In place of calculations or measurements, all entries below give a machine-learned model's estimate of what the named method would yield. Some random noise has been added.

Turning to B substituting for Ge and the Cl interstitial in adjacent positions in the GeO2 (P42/mnm) lattice, the ML-HSE06 defect binding energy (pair and separate parts all uncharged, positive means bound) amounts to 4.2 eV.
Method: ML-HSE06; property: pair binding energy; structure: H at an interstitial site immediately neighbouring Cu substituting for Be in BeO (P63mc) (remark: all defects neutral); value: about 5.72 eV.
For an extra Au atom on the monolayer next to a single Ag adatom in monolayer WSe2, the neutral complex binding energy at the ML-HSE06 level of theory is 2.1 eV.
For one Pd atom in place of a host Ge atom and a vacant Ge site on neighbouring sites in rutile GeO2, the ML-HSE06 neutral-state binding energy is 0.9 eV.
We consider a vacancy left by a missing Hf atom paired with Li substituting for Hf at nearest-neighbour distance in Hf0.5Zr0.5O2 in hafnia's polar orthorhombic form, with Hf and Zr in alternate (001) planes (remark: all defects neutral), for which the ML-HSE06 defect-defect binding energy is 0.28 eV.
For one Cu atom in an interstitial position and C on the O sublattice side by side in bixbyite Sc2O3, we find the ML-HSE06 binding energy (neutral pair relative to its separate neutral parts, positive if bound) to be 4.28 eV.
The ML-HSE06 number for the binding energy (neutral pair relative to its separate neutral parts, positive if bound) of the first-neighbour pair formed by the Li-on-Si substitution and As at a site normally held by O in α-quartz SiO2 is about 8.1 eV.
If you need the pairwise binding energy for a complex of one Mg atom in place of a host La atom and the N interstitial at nearest-neighbour separation in LaAlO3 (R-3c) (remark: all defects neutral), ML-HSE06 gives about 2.1 eV.
This section concerns a complex of Br at a site normally held by Sb and one Mn atom in an interstitial position at nearest-neighbour separation in GaSb (F-43m), whose pairing energy (isolated neutral defects minus neutral pair, positive if bound) in ML-HSE06 is 1.26 eV.
ML-HSE06 | P at a site normally held by Se as a nearest neighbour of a single Cl atom replacing Se in bulk 2H-WSe2 | binding energy (drop in energy from two distant neutral defects to one neutral pair) | 1.3 eV
